Estimates, from a fitted model

# ML-estimated band gap [electron volts]; ML-estimated volume per atom [Å³]; ML-estimated characteristic Debye temperature [K]; ML-estimated enthalpy of formation from the elements [eV per atom]; ML-estimated indentation hardness [GPa]
Zn$_{1.51}$Eu$_{0.001}$Cl$_{0.489}$Br: 3.36, 26, 171, -1.0, 0.82
Fm$\bar{3}$m Tm$_{0.05}$Ne$_{0.95}$: 14.78, 18.2, 104, -1.6, 0.61
Pmn2$_1$ Cu$_2$Zn$_{0.75}$Cd$_{0.25}$SiS$_4$: 2.85, 18.5, 340, -0.69, 3.64
NaNb$_3$Se$_2$O$_{12}$: 3.52, 14.1, 365, -2.1, 4.95
Mg$_5$STe$_4$: 3.36, 30, 213, -1.2, 1.26
CuBSe2: 3.01, 17.0, 339, -0.25, 7.3
Li3Ta3(YO6)2: 4.70, 11.7, 452, -3.2, 7.4
Ga2SiSnS6: 2.45, 23, 250, -0.78, 2.56
Cu2HfPt3S6: 0.91, 18.1, 252, -0.72, 3.00
Ru$_{0.5}$Ge$_{0.5}$S$_2$: 1.45, 19.0, 316, -0.50, 5.6
BaAsS: 1.48, 29, 224, -1.6, 2.41
Al$_{0.28}$Ti$_{0.04}$Ga$_{0.51}$Ni$_{0.17}$N: 3.06, 11.2, 624, -0.9, 14.9
Zn$_{0.74}$Mn$_{0.26}$Ga$_2$Se$_4$: 2.41, 24, 249, -0.8, 3.03
Zn$_{0.94}$Ta$_{0.06}$O: 3.34, 12.1, 416, -1.9, 5.1
K$_2$La$_2$As$_2$S$_9$: 2.62, 26, 221, -1.3, 1.64
AlB$_3$N$_4$: 6.07, 7.6, 1319, -1.3, 31.6
ZnAlSe$_4$Ga$_5$O$_{18}$: 4.73, 13.3, 360, -1.7, 5.7
Ba3Dy2As0.12P3.88S16: 3.24, 25, 243, -1.4, 2.26
P-421m TmAgSe2: 1.75, 24, 205, -1.3, 1.54
GaSb$_{0.97}$As$_{0.03}$: 0.66, 28, 272, -0.22, 4.37
P212121 CsNdSiO4: 6.26, 16.2, 337, -3.3, 5.6
YBi1.61Sb0.39ClO4: 2.23, 16.4, 301, -2.2, 3.21
Pr$_3$In$_2$Se$_7$I: 1.72, 27, 207, -1.5, 2.27
Se$_{0.97}$S$_{0.03}$: 1.92, 28, 149, 0.03, 0.53
KNdGeS$_4$: 3.16, 26, 225, -1.5, 2.18
P63mc Ge0.95Si0.05C: 2.67, 12.0, 730, 0.13, 23.0
R$\bar{3}$m Mg$_{0.4}$Sr$_{0.6}$Cl$_2$: 7.21, 26, 241, -2.6, 0.73
Na$_2$Cd$_2$S$_3$: 2.68, 23, 244, -1.0, 1.05
Sr$_2$Y$_{0.98}$Nd$_{0.02}$TaO$_6$: 4.68, 14.1, 447, -3.5, 7.9
ZnSbSe$_2$F$_6$: 3.20, 17.6, 211, -1.9, 2.27
ZnGa$_{2.32}$In$_{5.68}$Se$_{13}$: 1.96, 27, 208, -0.71, 2.51
Zn$_{0.99}$Sn$_{0.01}$Te: 2.23, 28, 224, -0.59, 1.18